Calculated results with some random noise added

Formula, Space group, Case, Functional, Remark, Result
monoclinic ZrO2, P21/c, C on O's site next to interstitial F, approximate HSE06, C_O–F_i(+3) can rearrange into a lower defect; C_O–F_i(+2) can rearrange into a lower defect; C_O–F_i can rearrange into a lower defect, E(3+/2+) - E_VBM 3.15 eV
2H-MoS2, P6_3/mmc, substitutional niobium on the molybdenum site complexed with a vacancy on the molybdenum sublattice (NbMo–VMo), approximate HSE06, -, E(0/1−) - E_VBM 0.75 eV
diamond-cubic Ge, -, single vacancy complexed with hydrogen at an interstitial site (V_Ge–H_i), approximate HSE06, -, E(2−/3−) - E_VBM 0.31 eV
rutile SnO2, P4_2/mnm, substitutional niobium on the tin site complexed with a vacancy on the oxygen sublattice (NbSn–VO), approximate HSE06, -, E(3+/1+) - E_VBM 2.09 eV
InGaZnO4, P2/m, "substitutional aluminum on the zinc site complexed with fluorine at an interstitial site (Al_Zn–F_i), long-range-ordered alloy", approximate HSE06, the host may rearrange around Al_Zn–F_i(+1); F_i can rearrange into a lower defect, pair binding energy for (Al_Zn–F_i)^1+ formed from Al_Zn^1+ + F_i^0 (isolated defects minus complex) -0.15 eV
sinoite (Si2N2O), -, substitutional fluorine on the oxygen site complexed with hydrogen at an interstitial site (F_O–H_i), approximate HSE06, the host may rearrange around F_O–H_i(0), E_CBM - E(0/2−) 1.62 eV
4H-SiC, P63mc, Be on Si's site next to Ga on Si's site, approximate HSE06, -, E_CBM - E(1−/2−) 2.51 eV
monoclinic HfO2, -, substitutional yttrium on the hafnium site complexed with a vacancy on the oxygen sublattice (YHf–VO), approximate HSE06, -, pair binding energy for EF at the CBM (isolated defects minus complex) -0.2 eV
α-quartz SiO2, P3_221, "diffusion of interstitial sulfur, q=-2", approximate HSE06, -, E_mig along [0 0 1] 1.1 eV
β-Ga2O3, C2/m, Be on Ga's site next to Sn on Ga's site, approximate HSE06, -, pair binding energy for Fermi level at the host's own trapped hole's level (isolated defects minus complex) -0.11 eV
diamond cubic Si, -, tin on a lattice site complexed with a single vacancy (SnSi–VSi), approximate HSE06, -, E(0/1−) - E_VBM 0.73 eV
ordered Hf0.5Zr0.5O2, Pc, "substitutional carbon on the oxygen site complexed with substitutional fluorine on the oxygen site (CO–FO), long-range-ordered alloy", approximate HSE06, the host may rearrange around C_O–F_O(+5); the host may rearrange around C_O(+4), pair binding energy for (C_O–F_O)^5+ formed from C_O^4+ + F_O^1+ (isolated defects minus complex) -0.32 eV
YF3, Pnma, "Si migration by the interstitial mechanism, orthorhombic, charge 0", approximate r2SCAN, -, E_mig along [0 1 0] 0.61 eV
zinc-blende GaP, F-43m, "diffusion of interstitial helium, q=0", approximate HSE06, -, 3D migration barrier 0.51 eV
bixbyite In2O3, -, substitutional carbon on the oxygen site complexed with a vacancy on the oxygen sublattice (CO–VO), approximate HSE06, the host may rearrange around C_O–v_O(+4), E(4+/0) - E_VBM 1.94 eV
wurtzite GaN, P63mc, C on Ga's site next to C on Ga's site, approximate HSE06, -, E_CBM - E(3+/2+) 2.9 eV